Within ML-DFT-r2SCAN, a ZrIr₃ contact on InAlP₂(001) is found to have an interface energy of 0.2 J/m².
Within ML-DFT-r2SCAN, La2Sn5 on 3C-SiC(110) is found to have an interface energy of 2.0 J/m².
a ScRh₃ contact on germanium(110) was studied in ML-DFT-r2SCAN, where its interface energy equals -0.5 J/m².
Within ML-DFT-r2SCAN, a VRh contact on AlGaSb₂(001) is found to have an interface energy of 0.2 J/m².
an ErPt₂ contact on aluminum antimonide (001) was studied in ML-DFT-r2SCAN, where its interface energy equals 0.2 J/m².
Within ML-DFT-r2SCAN, a ZrIr₂ contact on InGaAs₂(001) is found to have an interface energy of 0.8 J/m².
a Mg₂Cu contact on aluminum antimonide (110) was studied in ML-DFT-r2SCAN, where its interface energy equals 0.4 J/m².
Within ML-DFT-r2SCAN, HfGe2 on Si(111), with segregated Mg is found to have an interface energy of 0.7 J/m².
a Ni₃Sn₄ contact on Ga₂AsP(001) was studied in ML-DFT-r2SCAN, where its interface energy equals 0.9 J/m².
Within ML-DFT-r2SCAN, a scandium dihydride contact on aluminum nitride (0001̄) is found to have an interface energy of 1.6 J/m².
YNi on AlGaSb2(001) was studied in ML-DFT-r2SCAN, where its interface energy equals -0.8 J/m².
Within ML-DFT-r2SCAN, HfW2 on O-terminated diamond(001) is found to have an interface energy of -3.9 J/m².
Within ML-DFT-r2SCAN, Ru2Si on β-Ga2O3(001) is found to have an interface energy of 1.7 J/m².
Within ML-DFT-r2SCAN, Pd5B2 on InGaP2(001) is found to have an interface energy of 0.4 J/m².
Ta2AlC on c-BN(110) was studied in ML-DFT-r2SCAN, where its interface energy equals 3.0 J/m².
Within ML-DFT-r2SCAN, a Hf₅Sn₃ contact on zinc telluride (110) is found to have an interface energy of 0.5 J/m².
Within ML-DFT-r2SCAN, a trimolybdenum silicide contact on β-Ga₂O₃(100) is found to have an interface energy of 1.3 J/m².
Within ML-DFT-r2SCAN, a Nb₃Pt contact on silicon(110), with B segregated at the interface is found to have an interface energy of 0.3 J/m².
Within ML-DFT-r2SCAN, a PtSn contact on zinc sulfide (001) is found to have an interface energy of 1.2 J/m².
Within ML-DFT-r2SCAN, an YPt₃ contact on cadmium sulfide (0001̄) is found to have an interface energy of 0.1 J/m².
PtZn on Si(111) was studied in ML-DFT-r2SCAN, where its interface energy equals 0.2 J/m².
a potassium contact on cadmium selenide (0001) was studied in ML-DFT-r2SCAN, where its interface energy equals -2.1 J/m².
an ErPt₃ contact on cadmium sulfide (0001) was studied in ML-DFT-r2SCAN, where its interface energy equals 0.2 J/m².
Within ML-DFT-r2SCAN, CuAl on SiGe(001) is found to have an interface energy of 1.1 J/m².